Compound	Symmetry	Functional	Result
LaIrTaO6	P312	ML-PBEsol+U	maximum longitudinal piezoelectric strain coefficient 3.9 pC/N
CdPd2TeO6	Cmmm	ML-r2SCAN	absorptive part ε2 of the interband dielectric function averaged from 800 to 2500 nm 5.5